# Machine-learning estimates for real and hypothetical materials

ML-r2SCAN+rVV10 run on C2H4CuN5O5 (No. 9) finished: estimated direct band gap = 1.5 eV
ML-HSE06 run on LaHI2 (No. 194) finished: estimated direct band gap = 4.1 eV
ML-r2SCAN+U run on UNpCl6 (No. 148) finished: estimated direct band gap = 1.6 eV
ML-r2SCAN+rVV10 run on InAsSe4 (No. 82) finished: estimated direct band gap = 1.6 eV
ML-r2SCAN+rVV10 run on Ga2TeOSe2 (No. 14) finished: estimated direct band gap = 0.9 eV
ML-optB86b-vdW run on SrPbHg2F8 (No. 119) finished: estimated direct band gap = 2.7 eV
ML-r²SCAN run on SrLa2BeO5 (No. 14) finished: estimated direct band gap = 4.3 eV
ML-HSE06 run on NaLi7Zr4Se12 (No. 9) finished: estimated direct band gap = 2.0 eV
ML-r²SCAN run on GaPO3Se (No. 1) finished: estimated direct band gap = 3.8 eV
ML-r²SCAN run on Li3Ga3Ge2C (P-4m2) finished: estimated direct band gap = 0.5 eV
ML-r²SCAN run on Ba2BN2H (No. 62) finished: estimated direct band gap = 3.0 eV
ML-HSE06 run on RbAgYCl5 (No. 15) finished: estimated direct band gap = 4.9 eV